Estimates, from a fitted model

For each compound: ML-estimated zero-frequency dielectric constant; ML-estimated incompressibility [GPa]; ML-estimated fusion temperature [kelvin]
Bi0.4Y0.6VO4, 22.2, 120, 1598
BTiTaO6, 37.0, 160, 1718
Bi2SbO5, 32.6, 80, 1292
Sr5Ta3.35Nb0.65O15, 33.5, 130, 2018
Gd2MgO4, 20.0, 130, 2325
Ca2Sr3V4O15, 10.2, 72, 1523
KH5CN2O6, 4.76, 18, 477
Tb4TiSe4S4, 25.1, 71, 1641
KCeTe4, 13.0, 27, 1233
BaNb2Bi2O9, 180, 90, 1533
RbAuNa2N2, 9.1, 33, 808
Nd2Hf0.8Zr1.2O7, 28.7, 160, 2568
K0.97Rb0.03Cl, 4.76, 18, 1005
BAsCl2O11, 4.80, 19, 400
Ta2Nb2Cu5O15, 23.9, 90, 1634
LiV0.7Nb0.3O3, 14.3, 57, 1065
MnSbO3, 17.7, 120, 1478
GaBPbS4, 20.7, 35, 1090
LaPdBr3Cl2, 7.5, 22, 771
O2S0.9Se0.1, 5.6, 12, 318
Er2Pd3PtO8, 13.1, 170, 1794
Ba5.52Ca0.48Mn2ON6, 20.0, 56, 1354
Nd2DyBiO6, 28.3, 120, 2047
Rb2CuC2O6, 5.2, 31, 910